Values estimated by a neural network

| compound | symmetry | theory | result |
|---|---|---|---|
| RaHo2CdO10 | Immm | ML-r²SCAN | mass density 7.48 g/cm3 |
| Ta₂Ga₃Rh₃ | No. 47 | ML-r²SCAN | product of resistivity and electron mean free path along the most favourable axis 11.3 ×10⁻¹⁶ Ω m² |